Estimated by a model fitted to DFT

4H-SiC in P63mc, Al on C's site next to Sc on Si's site / estimated HSE (remark: shallow levels aren't counted) / transition level below conduction band (-1/-2) 0.62 eV